These calculated values have been blurred a little, so none is exact

crystal; system; theory; distance of the -2/-4 level below the conduction band [eV]
m-HfO2; Mg substituting for Hf immediately neighbouring Sn substituting for Hf; approximate HSE06; 0.83